# Neural-network predictions for real and hypothetical materials (not calculations)

| Formula | Space group | Functional | E$_{coh}$ per atom [eV atom⁻¹] |
|---|---|---|---|
| Na3Ca11Sc3As4Se5S6 | Cmcm | ML-r2SCAN | 4.51 |
| orthorhombic Y$_{2}$Pt$_{4}$Zn$_{5}$ | Fmmm | ML-r2SCAN | 4.22 |
| triclinic RbPbAs$_{2}$ | P-1 | ML-r2SCAN | 2.62 |
| orthorhombic Hf$_{10}$H$_{14}$Cl$_{8}$O$_{2}$ | Amm2 | ML-r2SCAN+rVV10 | 4.69 |
| C12H9Br4NO2 | P-1 | ML-r2SCAN+rVV10 | 4.80 |
| triclinic Hf$_{2}$ON$_{2}$ | P1 | ML-r2SCAN | 7.51 |
| monoclinic ordered Ba$_{2.5}$Sr$_{0.5}$Pt$_{2}$ | C2/m | ML-r2SCAN | 4.20 |
| Bi2Au2Si | I4/mmm | ML-r2SCAN | 3.05 |
| rhombohedral EuLaTeSe | R3m | ML-r2SCAN+rVV10 | 5.08 |
| Rb7Cs5O6 | Amm2 | ML-r2SCAN+rVV10 | 2.57 |
| monoclinic VAsO$_{4}$ | P2$_{1}$/m | ML-r2SCAN | 5.05 |
| cubic SmCd | Pm-3m | ML-r2SCAN | 2.92 |
| CaMgW6S8 | P-1 | ML-r2SCAN+rVV10 | 5.85 |
| monoclinic Na$_{2}$ZnCl$_{2}$F$_{2}$ | C2/m | ML-r2SCAN | 3.43 |
| trigonal MnCo$_{4}$Ir$_{2}$B$_{5}$ | P-3m1 | ML-r2SCAN | 5.80 |
| orthorhombic Li$_{2}$AuC$_{9}$ | Amm2 | ML-r2SCAN | 6.33 |
| tetragonal BaPd$_{2}$AuGa | I-4m2 | ML-r2SCAN | 3.90 |
| ThSc3Co4Si8 | P21/m | ML-r2SCAN | 5.40 |
| KTiW3Si8N16 | P-6m2 | ML-r2SCAN+rVV10 | 6.25 |
| triclinic Ba$_{4}$Ca$_{3}$Mg$_{27}$Ga$_{2}$Ge$_{12}$ | P-1 | ML-r2SCAN | 2.74 |
| Ba4Co | Cmcm | ML-r2SCAN+rVV10 | 2.59 |
| monoclinic Ca$_{2}$Au$_{3}$Ga | Cm | ML-r2SCAN | 3.64 |
| rhombohedral Cs$_{2}$Zn$_{3}$Sn$_{2}$ | R-3m | ML-r2SCAN | 1.88 |
| tetragonal thorium orthosilicate (ThSiO$_{4}$) | I4$_{1}$/acd | ML-r2SCAN | 7.28 |